Estimates for ideal, clean interfaces

ML-r2SCAN+rVV10 predicts that a film of Sc₂O₃(110) on Bi₁₂GeO₂₀(110) has a work of separation per unit area of 1.35 J m-2.

ML-r2SCAN+rVV10 predicts that Cmc21 Ag2GeS3(100) on R-3m BaGeF6(11-20) has a work of separation per unit area of 0.21 J m-2.

ML-r2SCAN+rVV10 predicts that P-6m2 WC(10-10) on R-3m RbPrSe2(10-14) (remark: this method failed a lab check: work of separation) has a work of separation per unit area of 1 J m-2.

ML-r2SCAN+rVV10 predicts that P6/mmm LaCu2(10-10) on P6/mmm TaB2(10-12) has a work of separation per unit area of 3.07 J m-2.